Approximate values from a learned model for possibly hypothetical materials:

* InₓAl₁₋ₓAs (x = 0.5)/In₀.₁₂₅Al₀.₃₇₅Ga₀.₅As on InP(001): ML-HSE06 + SOC (remark: this method failed a lab check) valence-band offset (In₀.₅Al₀.₅As minus In₀.₁₂₅Al₀.₃₇₅Ga₀.₅As) -0.22 eV
* Hg0.125Zn0.875S0.5Te0.5/GaAs0.5625Sb0.4375 on AlP0.3125Sb0.6875(001): ML-HSE06 + SOC (remark: this method failed a lab check) valence-band offset (Hg₀.₁₂₅Zn₀.₈₇₅S₀.₅Te₀.₅ minus GaAs₀.₅₆₂₅Sb₀.₄₃₇₅) -0.73 eV